V2MoCo9 (R3m)
functional: ML-r²SCAN
width of the magnon spectrum: 589 meV